According to ML-r2SCAN+rVV10, cubic BP(110) grown on hexagonal Cd(0001) (remark: this method failed a lab check) has a W_sep of 1.06 J/m^2.
At the ML-DFT-r2SCAN level, Y2Lu3Mg3Pd2 [P63/mmc] shows a B0 of 56 GPa.
According to ML-DFT-r2SCAN, ReTlO4 [Pbcn] has a static dielectric constant ε0 of 11.8.
According to ML-r2SCAN+rVV10, TiNi2Te3 [P21/m] has a formation enthalpy of -0.49 eV/atom.
According to ML-r2SCAN+rVV10, melt-quenched amorphous Si₁₃.₂Zr₁₀.₁K₈.₅Al₇O₆₁.₂ (remark: a learned potential made the glass) has a density of 3.14 g/cm^3.
At the ML-r2SCAN+rVV10 level, non-crystalline Sn0.41In0.35Y0.24O1.7 (remark: a learned potential made the glass) shows a formation energy per atom of -2.24 eV/atom.
At the ML-HSE06+SOC level, the interface of Zn0.0625Cd0.9375Se0.9375Te0.0625 with Al0.4375In0.5625As, strained to InP (001) (remark: this method failed a lab check) shows a valence band lineup (Zn0.0625Cd0.9375Se0.9375Te0.0625 measured from In0.5625Al0.4375As) of -0.41 eV.
According to ML-DFT-r2SCAN, MgFr2N4O10 [P3m1] has an elastic shear modulus of 10.9 GPa.
At the ML-DFT-r2SCAN level, Pt5Ga3 on a GaN(10-10) substrate shows an interfacial energy of 1.10 J/m^2.
According to ML-r2SCAN+rVV10, Cd7Al7Si2Ge8As24 [C2/c] has a B0 of 65 GPa.
According to ML-r2SCAN+rVV10, Ba24Sb8N5 [P6322] has a B0 of 27.2 GPa.
According to ML-r2SCAN+rVV10, CH8BKN2O [C2/c] has an effective mass (holes) of 10.2 m_e.